Surrogate-model predictions

estimated hybrid DFT (HSE06) predicts that I on Si's site next to O on C's site in 4H-SiC (P63mc) has an association energy for (I(Si)–O(C))^+1 formed from I(Si)^+1 + O(C)^0 (positive = bound) of 2.79 eV. ML-predicted hybrid DFT (HSE06) predicts that S on N's site next to interstitial Fe in wurtzite GaN (P63mc) has an association energy for (S(N)–Fe(i))^+3 formed from S(N)^+1 + Fe(i)^+2 (positive = bound) of -1.23 eV.